{"compound": "a-Te-Ge-As (22 at.% Ge and 22 at.% As, balance Te)", "method": "ML-HSE06", "remark": "a learned potential made the glass", "estimated band gap excluding tail states [eV]": 1.34}
{"compound": "a-As-S-Sb-Te (24 at.% S, 22 at.% Sb and 21 at.% Te, balance As)", "method": "ML-HSE06", "remark": "a learned potential made the glass", "estimated band gap excluding tail states [eV]": 1.64}
{"compound": "amorphous magnesium silicon oxide (Mg0.55Si0.45O1.45)", "method": "ML-r²SCAN", "remark": "a learned potential made the glass", "estimated band gap Eg including band-tail states [eV]": 4.22}
{"compound": "amorphous aluminum silicon strontium oxide (Al0.53Si0.3Sr0.17O1.565)", "method": "ML-r²SCAN", "remark": "a learned potential made the glass", "estimated band gap Eg including band-tail states [eV]": 4.28}